Surrogate-model predictions for materials that may not exist:

We ran ML-HSE on rhombohedral bismuth oxysulphide (Bi₂O₂S) (R3m) and found that its electronic part of the relative permittivity (ε_el) is 9. We ran ML-r2SCAN+rVV10 on Cs3Rb3MgI8 (Pnma) and found that its CBM effective mass is 0.4 m0.